Estimates for ideal, clean interfaces

surrogate r2SCAN+rVV10 run on P6222 TaGe2(10-10) on I-42d ZnCN2(110) (remark: this method failed a lab check: work of separation) finished: separation work = 1.29 J/m^2